## Si3As2P4 (P2/m)
ML-HSE06 results
electronic permittivity: 8.4

## nickel palladium tin silicide (NiPd4SnSi) (P4/mmm)
ML-r²SCAN results
plasma frequency: 3.16 eV

## monolayer Bi2Se3 on CuZn(110)
ML-r2SCAN+rVV10 with HSE06 band edges results
remark: this method failed a lab check
electron barrier: -0.81 eV

## cobalt disilicide on top of AlGaN2(10-10)
ML-r2SCAN with HSE06 band edges results
remark: this method failed a lab check
electron barrier: 1.57 eV

## intermetallic V6Fe3Co3Sn8 (P2_1)
ML-r²SCAN results
energy of formation: -0.01 eV per atom

## monolayer ZrS3 on Mo(110)
ML-r2SCAN+rVV10 with HSE06 band edges results
remark: this method failed a lab check
electron barrier: -0.04 eV

## zirconium silicon selenide/bismuth oxybromide monolayer
ML-r2SCAN+rVV10 with HSE06 band edges results
remark: this method failed a lab check
electron barrier: 0.06 eV

## InxGa1−xAs (x = 0.125)/Cd0.125Mg0.875S0.9375Se0.0625 heterojunction grown on InP(001)
ML-HSE06+SOC results
remark: this method failed a lab check
electron barrier from the first layer into the second: 0.84 eV